Machine-learning estimates, not calculations

CaCl2(010) (Pnnm) with a KNbO3(100) (Amm2) overlayer was studied in surrogate r2SCAN+rVV10, where its work per unit area to separate the interface into two free surfaces equals 0.31 J m-2.

Within surrogate r2SCAN+rVV10, Pr(0001) (P6_3/mmc) with a MnPd(101) (P4/mmm) overlayer is found to have a work per unit area to separate the interface into two free surfaces of 2.72 J m-2.

Within surrogate r2SCAN+rVV10, SrO(110) with a Cu3Au(111) overlayer (remark: this method failed a lab check: a work of adhesion's change between two substrates) is found to have a reversible work per unit area to separate the interface into two free surfaces of 1.25 J m-2.

Within surrogate r2SCAN+rVV10, V(110) on MgWO4(−111) (wolframite structure) (remark: this method failed a lab check: a work of adhesion's change between two substrates) is found to have a reversible work per unit area to separate the interface into two free surfaces of 2.88 J m-2.

Within surrogate r2SCAN+rVV10, Pm-3m Sr3BiN(110) on Pbca ZnAs(100) is found to have a work per unit area to separate the interface into two free surfaces of 1 J m-2.

NiSb(10-10) (P6_3/mmc) with a CoSn(20-21) (P6/mmm) overlayer was studied in surrogate r2SCAN+rVV10, where its work per unit area to separate the interface into two free surfaces equals 1.64 J m-2.

Within surrogate r2SCAN+rVV10, Ir(111) (Fm-3m) with a Hf5Si3(0001) (P6_3/mcm) overlayer is found to have a work per unit area to separate the interface into two free surfaces of 5.19 J m-2.

Cmcm YGe(010) on P2/c InTaO4(110) was studied in surrogate r2SCAN+rVV10 (remark: this method failed a lab check: work of separation), where its work per unit area to separate the interface into two free surfaces equals 2.47 J m-2.

Within surrogate r2SCAN+rVV10, TiSi2(111) (Fddd) with a V3Ge(100) (Pm-3n) overlayer is found to have a work per unit area to separate the interface into two free surfaces of 3.79 J m-2.

P6/mmm SrPd5(0001) on F-43m HfPdSn(100) was studied in surrogate r2SCAN+rVV10 (remark: this method failed a lab check: work of separation), where its work per unit area to separate the interface into two free surfaces equals 3.72 J m-2.

Within surrogate r2SCAN+rVV10, HoTl(100) (Pm-3m) with a TiSi2(010) (Cmcm) overlayer is found to have a work per unit area to separate the interface into two free surfaces of 3.15 J m-2.

Within surrogate r2SCAN+rVV10, TbN(100) (Fm-3m) with a CrB4(101) (Pnnm) overlayer (remark: this method failed a lab check: work of separation) is found to have a work per unit area to separate the interface into two free surfaces of 1.97 J m-2.

Within surrogate r2SCAN+rVV10, MgAg(111) (Pm-3m) with a Pd3Sn(111) (Pm-3m) overlayer is found to have a work per unit area to separate the interface into two free surfaces of 2.44 J m-2.

Within surrogate r2SCAN+rVV10, PbSb2O6(10-12) (P-31m) with a HfMo2(100) (Fd-3m) overlayer (remark: this method failed a lab check: work of separation) is found to have a work per unit area to separate the interface into two free surfaces of 4.21 J m-2.

Within surrogate r2SCAN+rVV10, P-6m2 MoP(0001) on Pm-3m MgAu(100) is found to have a work per unit area to separate the interface into two free surfaces of 3.05 J m-2.

InGaAs2(112) (P-4m2) [zincblende (110)] with a SrN6(011) (Fddd) overlayer was studied in surrogate r2SCAN+rVV10, where its work per unit area to separate the interface into two free surfaces equals 0.61 J m-2.

Within surrogate r2SCAN+rVV10, Sm2O2Te(102) (I4/mmm) with a Si(100) (Fd-3m) overlayer is found to have a work per unit area to separate the interface into two free surfaces of 1.56 J m-2.

Within surrogate r2SCAN+rVV10, Cu6Sn5(001) (C2/c) with a LaRu2(100) (Fd-3m) overlayer is found to have a work per unit area to separate the interface into two free surfaces of 2.87 J m-2.

Within surrogate r2SCAN+rVV10, HgF2(100) (Fm-3m) with a SrMoO4(001) (I4_1/a) overlayer is found to have a work per unit area to separate the interface into two free surfaces of 1.41 J m-2.

Fm-3m Au(100) on R-3 BaSnF6(11-20) was studied in surrogate r2SCAN+rVV10 (remark: this method failed a lab check: work of separation), where its work per unit area to separate the interface into two free surfaces equals 0.38 J m-2.

Pnma YCuS2(100) on P63/mmc WSe2(0001) was studied in surrogate r2SCAN+rVV10, where its work per unit area to separate the interface into two free surfaces equals 0.27 J m-2.

Within surrogate r2SCAN+rVV10, SrS2(001) (I4/mcm) with a Ga2Te5(121) (I4/m) overlayer is found to have a work per unit area to separate the interface into two free surfaces of 0.51 J m-2.

Within surrogate r2SCAN+rVV10, Pbcn FeAl3Si2(001) on Pnnm PtGe2(110) is found to have a work per unit area to separate the interface into two free surfaces of 2.4 J m-2.

F-43m CuI(100) on Ima2 Sr2In2O5(100) was studied in surrogate r2SCAN+rVV10, where its work per unit area to separate the interface into two free surfaces equals 1.66 J m-2.